Estimates for ideal, clean interfaces

| crystal | functional | remark | work of separation W_sep [J m⁻²] |
|---|---|---|---|
| OsAl2 (101)/MgSe2 (110) interface | ML-predicted r2SCAN+rVV10 | - | 2.4 |
| TiAl (110)/ScAl3 (100) interface | ML-predicted r2SCAN+rVV10 | - | 3.9 |
| Pbam Y4C5(010) on R-3m NaInS2(10-11) | ML-predicted r2SCAN+rVV10 | this method failed a lab check: work of separation | 1.8 |
| HoRh (110)/Nb2Se (001) interface | ML-predicted r2SCAN+rVV10 | - | 2 |
| P4/mmm CoPt(001) on Fd-3m YRh2(111) | ML-predicted r2SCAN+rVV10 | - | 3.8 |
| Ce(111) on MgTiO3(0001) (ilmenite structure) | ML-predicted r2SCAN+rVV10 | this method failed a lab check: a work of adhesion's change between two substrates | 1.7 |
| DyH2 (111)/SrSn2As2 (0001) interface | ML-predicted r2SCAN+rVV10 | - | 0.8 |
| CdF2 (110)–Sb (0001) interface | ML-predicted r2SCAN+rVV10 | this method failed a lab check: a work of adhesion's change between two substrates | 0.5 |
| P4/nmm LaCuOSe(101) on I-42d CuGaS2(110) | ML-predicted r2SCAN+rVV10 | - | 0.6 |
| Mg(0001) on ZnGa2O4(001) (spinel structure) | ML-predicted r2SCAN+rVV10 | this method failed a lab check: a work of adhesion's change between two substrates | 1.2 |
| PtCoO2 (0001)/ZnSnF6 (01-12) interface | ML-predicted r2SCAN+rVV10 | this method failed a lab check: work of separation | 1.7 |
| P-3m1 Nd2O3(0001) on P63/m Si3N4(0001) | ML-predicted r2SCAN+rVV10 | - | 3 |